Estimates for ideal, clean interfaces

ML-predicted r2SCAN+rVV10 predicts that C2/m Pt3Si(10-1) on R3c BiAlO3(11-20) (remark: this method failed a lab check: work of separation) has a work of separation of 2.23 J/m².
ML-predicted r2SCAN+rVV10 predicts that RhF₃(10-14) with an Al(110) overlayer (remark: this method failed a lab check: work of separation) has a work of separation of 3.75 J/m².
ML-predicted r2SCAN+rVV10 gives CdF₂(110) with a SrSb₂O₆(11-20) overlayer a work of separation of 1.36 J/m².
ML-predicted r2SCAN+rVV10 predicts that I4/mmm NbPd3(001) on Fm-3m NdTe(100) has a work of separation of 2.34 J/m².
ML-predicted r2SCAN+rVV10 predicts that Na(110) on TaN(10−11) (ε-TaN structure) (remark: this method has passed no lab check, and failed one on pairs that react) has a work of separation of 1.42 J/m².
ML-predicted r2SCAN+rVV10 gives GeSe(100) with an AlB₂(10-11) overlayer (remark: this method failed a lab check: work of separation) a work of separation of 0.58 J/m².
ML-predicted r2SCAN+rVV10 predicts that V₃Ge(110) with a Nb₂Se(001) overlayer has a work of separation of 2.89 J/m².
ML-predicted r2SCAN+rVV10 gives RuAl(111) with a Ni₃P(110) overlayer a work of separation of 3.87 J/m².
ML-predicted r2SCAN+rVV10 predicts that InGaSb₂(001) [zincblende (100)] with an AuSn₄(010) overlayer (remark: this method failed a lab check: work of separation) has a work of separation of 1.08 J/m².
ML-predicted r2SCAN+rVV10 predicts that Co₂Si(101) with a Sb(0001) overlayer has a work of separation of 1.98 J/m².
ML-predicted r2SCAN+rVV10 predicts that P42/mmc PtS(100) on Fm-3m Rb2PtCl6(111) has a work of separation of 0.75 J/m².
ML-predicted r2SCAN+rVV10 gives Zn(0001)/HfO₂(111) (baddeleyite structure) (remark: this method failed a lab check: a work of adhesion's change between two substrates) a work of separation of 0.55 J/m².